Estimated by a model fitted to DFT

estimated r2SCAN+rVV10 gives tetragonal ZrH2(101) on a tetragonal CuAu(101) substrate a separation work of 2.4 J m-2. estimated r2SCAN+rVV10 predicts that orthorhombic CaTi2O4(001) on a cubic HfRu(100) substrate has a separation work of 2.6 J m-2. estimated r2SCAN+rVV10 gives face-centered cubic Pd(111) on an α-B6O(0001) substrate (remark: this method failed a lab check: work of separation) a separation work of 4.32 J m-2. estimated r2SCAN+rVV10 predicts that hexagonal ScB2(10-11) on a tetragonal Mo5Si3(110) substrate has a separation work of 3.83 J m-2.